Machine-learning estimates, not calculations

Compound  Symmetry  System  Method  Remark  Result
alpha-quartz GeO2  P3_121  nearest-neighbor Be_Ge–Al_Ge pair  ML-predicted HSE06  shallow levels aren't counted  transition level above valence band (+2/+1) 0.06 eV
4H-SiC  P63mc  vacancy of C next to interstitial Li  surrogate HSE06  -  binding energy (positive if they attract) (v_C(+2) + Li_i(+1) → v_C–Li_i(+3)) -0.09 eV
alpha-Al2O3  -  nearest-neighbor Ni_i–Y_Al pair  surrogate HSE06  -  binding energy (positive if they attract) (Y_Al(0) + Ni_i(+1) → Y_Al–Ni_i(+1)) 0.21 eV
diamond-cubic Ge  Fd-3m  Zn on Ge's site next to interstitial Li  surrogate HSE06  -  binding energy (positive if they attract) (Fermi level at the conduction band's bottom) 0.71 eV
monoclinic HfO2  P21/c  C on O's site next to W on Hf's site  estimated HSE06  -  binding energy (positive if they attract) (C_O(+3) + W_Hf(+1) → C_O–W_Hf(+4)) 0.51 eV
ceria (CeO2)  Fm-3m  Sc on Ce's site next to Zr on Ce's site  estimated HSE06  -  binding energy (positive if they attract) (Sc_Ce(+1) + Zr_Ce(0) → Sc_Ce–Zr_Ce(+1)) 0.5 eV
bixbyite In2O3  Ia-3  nearest-neighbor P_O–Al_In pair  estimated HSE06  shallow levels aren't counted  transition level above valence band (+1/-1) 2.36 eV
ordered Hf0.5Zr0.5O2  Pc  nearest-neighbor O_i–Mg_Hf pair, an ordered alloy  ML-estimated HSE06  -  binding energy (positive if they attract) (Mg_Hf(-2) + O_i(0) → Mg_Hf–O_i(-2)) 0.51 eV